At the ML-DFT (r2SCAN) level, AgPd2Au3O6 in P63/mmc shows a predicted energy band gap of 0.00 eV. According to ML-r²SCAN+rVV10, tin sesquiselenide in Pnma, No. 62 has an average electron effective mass of 0.56 m_0. At the ML model of the study of a defect (r²SCAN+rVV10, against HSE06's band edges) level, Cl on S's site in Cd3Te2S in P3m1 (remark: further charges may be stable) shows an E_f(defect) at E_F = (E_V + E_C)/2 for the most favorable chemical potentials of 0.17 eV. According to an ML model of a dielectric-dependent hybrid + spin-orbit coupling, a Ba₀.₅Pb₀.₅Zr₀.₅Ti₀.₅O₃/LaScO₃ heterostructure, coherently strained to (001)-oriented AgNbO₃ (remark: this method failed a lab check) has a conduction band offset of LaScO₃ with respect to Ba₀.₅Pb₀.₅Zr₀.₅Ti₀.₅O₃ of 2.18 eV. According to ML-DFT (r2SCAN), La₈Ti₈Fe₇Ag in P6₃/mmc, No. 194 has a formation energy per atom of 0.06 eV per atom. At the ML-DFT (r2SCAN) level, Zr₂CuZn₃ in P6₃/mmc, No. 194 shows a ħω_p of 3.67 eV. At the ML-r²SCAN+U level, the (01-12) surface of Tl2Nb6NiCl18 in R-3 (from the bulk band edges) shows an E_vac − E_VBM of 5.19 eV. At the ML-r²SCAN+rVV10 level, a neutral oxygen vacancy (V_O) in Y₂CoGaO₆ in Pmma, No. 51 (O-rich) shows an E_form of 4.19 eV. At the ML-DFT (r2SCAN) level, NbGe₉ in Pmma, No. 51 shows a predicted energy band gap of 0.00 eV. According to ML-r²SCAN+rVV10 with HSE06 band edges, the ilmenite-type CaSnO₃(0001)/CsICl₂(12-32) heterojunction, fit 2 has a valence band offset of CaSnO₃ with respect to CsICl₂ of 0.78 eV. According to ML-DFT (r2SCAN), Ba₂MgAu₃Al₄ in Cmcm, No. 63 has a bulk modulus B of 61 GPa. At the ML-r²SCAN on a learned potential's paths level, migration of the zinc interstitial in Li₂Th₂Zn₁₅ in R-3m, No. 166 (path: the easiest) shows a migration barrier of 0.16 eV.